Surrogate-model predictions

## monoclinic hafnia, defect pair of Ti incorporated on the Hf sublattice and interstitial vanadium
ML-estimated HSE06 results
remark: shallow levels aren't counted
ε(2−/3−) − Ev: 5.68 eV